| Formula | Space group | Functional | Predicted band gap with spin-orbit coupling [eV] |
|---|---|---|---|
| Rb2Na2HgP2 | R-3m | ML-r2SCAN+rVV10 | 1.1 |
| SnC2O4 | C2/c | ML-GW (G0W0 from r2SCAN) | 5.1 |